Estimated by a model fitted to DFT

estimated r2SCAN+rVV10 run on film of V3Si(100) on TmIn3(100) finished: work of separation = 3.25 J/m²
estimated r2SCAN+rVV10 run on film of Cr5B3(001) on PtIn2(111) finished: work of separation = 3.07 J/m²
estimated r2SCAN+rVV10 run on P63/mmc NiSb(10-10) on R-3 ZnTiO3(10-14) (remark: this method failed a lab check: work of separation) finished: work of separation = 0.47 J/m²
estimated r2SCAN+rVV10 run on Be(0001) on O-ended PtCoO2(01−11) (delafossite structure) (remark: this method has passed no lab check, and failed one on pairs that react) finished: work of separation = 3.43 J/m²
estimated r2SCAN+rVV10 run on Cmcm YGe(001) on P-31m SrSb2O6(10-12) (remark: this method failed a lab check: work of separation) finished: work of separation = 2.22 J/m²
estimated r2SCAN+rVV10 run on film of Ti4O5(001) on V3Si(100) finished: work of separation = 3.2 J/m²
estimated r2SCAN+rVV10 run on film of Th(110) on CuAl2(211) finished: work of separation = 2.62 J/m²
estimated r2SCAN+rVV10 run on film of YGa2(10-11) on Bi2GeTe4(0001) (remark: this method failed a lab check: work of separation) finished: work of separation = 0.73 J/m²
estimated r2SCAN+rVV10 run on film of ThGe(100) on ZnSe2(100) (remark: this method failed a lab check: work of separation) finished: work of separation = 2.32 J/m²
estimated r2SCAN+rVV10 run on film of Mn5Ge3(10-10) on BaZrN2(001) (remark: this method failed a lab check: work of separation) finished: work of separation = 0.87 J/m²
estimated r2SCAN+rVV10 run on Pt3Sn(111) on Al2O3(11−20) (corundum structure) (remark: this method failed a lab check: a work of adhesion's change between two substrates) finished: work of separation = 0.91 J/m²
estimated r2SCAN+rVV10 run on film of HfN(100) on RaF2(111) (remark: this method failed a lab check: work of separation) finished: work of separation = 0.84 J/m²
estimated r2SCAN+rVV10 run on film of Au(100) on CuAu3(110) finished: work of separation = 2.6 J/m²
estimated r2SCAN+rVV10 run on interface between Au(001) and Sr-terminated SrZrO3(101) (remark: this method failed a lab check: a work of adhesion's change between two substrates) finished: work of separation = 0.92 J/m²
estimated r2SCAN+rVV10 run on film of MgBe2N2(0001) on ZnSe2(100) finished: work of separation = 0.34 J/m²
estimated r2SCAN+rVV10 run on film of Ni(100) on WC(11-20) finished: work of separation = 4.78 J/m²